Ag2HgSnTe2Se2 [No. 5], neutral vacancy on the silver sublattice, in the silver-rich limit / ML-r²SCAN+rVV10 / E_form: 0.38 eV
Sc5Pb3 on ZnS(001) / ML-r2SCAN meta-GGA / interfacial energy: -1.20 J/m²
NaZnBeAlS4 [No. 12] / ML-r2SCAN meta-GGA / clamped-ion permittivity ε∞ computed with the r2SCAN functional: 4.44
AgIn3Sb2Te2 [P-4m2] / ML-evGW0 / predicted electronic band gap: 0.40 eV
Ga2O3 (gallium(III) oxide) [No. 55], gallium vacancy hopping, ion charge: 3, path: the easiest / ML-HSE06 on a learned potential's paths / activation energy for migration: 1.17 eV
LaGdO3 (lanthanum gadolinium oxide) [No. 62], lanthanum-on-gadolinium antisite / ML-r²SCAN with HSE06 band edges (remark: further charges may be stable) / ε(+1/0) − Ev: 0.68 eV
KAgHfF6 [No. 149] / ML-r2SCAN meta-GGA / hole effective mass mp*: 38 m_0
PbW on amorphous ZrO2 / ML-r2SCAN meta-GGA (remark: a learned potential made the glass) / work per unit area to separate the interface without relaxation: 0.35 J/m²